MnPr2O4 (space group No. 135), at 300 K; ML-r2SCAN+U; isotopically pure κ_ph 4 W m-1 K-1
Cu (space group Fm-3m), dilute Ge solute; ML-r²SCAN; ΔH_sol (elemental solute reference) 0.1 eV
La(001) on a CdF2(111) (fluorite structure) substrate; ML-r2SCAN+rVV10 (remark: this method failed a lab check); interface separation energy 2.3 J m-2
NbMoPt3 (space group No. 63); ML-r²SCAN; ΔE_f -0.5 eV/atom
ordered BaAs0.5P0.5 (space group No. 8), H at an interstitial site, in the growth that favours it most; ML-r2SCAN+rVV10 with HSE06 band edges (remark: further charges may be stable); defect formation enthalpy with the Fermi energy at midgap 0.6 eV
BaSn0.5Zr0.5O3/PbSnO3 interface grown on PbHfO3(001); an ML model of a dielectric-dependent hybrid + spin-orbit coupling (remark: this method failed a lab check); conduction band offset of PbSnO3 with respect to BaZr0.5Sn0.5O3 -2.7 eV
Hf2Sn (space group No. 62); ML-r²SCAN; ΔE_f -0.3 eV/atom
amorphous Ga16Al9S75; an ML model of a learned potential; volumetric mass density 2.5 g cm⁻³
Co2PdS4 (space group Fd-3m), (331) surface; ML-r²SCAN; r²SCAN ΔE_ads(F) 0.0 eV
Zr4NbPt (space group No. 11); ML-r2SCAN, quasi-harmonic to first order; mean linear thermal expansion coefficient at 300 K from r2SCAN 8 ppm/°C
Sr2LaCu2Si (space group No. 15); ML-r²SCAN; estimated band gap 0.0 eV
Ge with a Ge0.2Hf0.8O2 overlayer; ML-r2SCAN with hybrid band edges (remark: a learned potential made the glass; this method failed a lab check); electron injection barrier 2.5 eV